Values estimated by a neural network (not calculations):

crystal; functional; result
CsCl(110) (Pm-3m) deposited on CeO2(111) (Fm-3m); ML-r²SCAN+rVV10 with HSE06 band edges; VBO (CsCl relative to CeO2) -0.2 eV
Ca2AsI(0001) (R-3m) deposited on CsO(010) (Immm); ML-r²SCAN+rVV10 with HSE06 band edges; VBO (Ca2AsI relative to CsO) -0.8 eV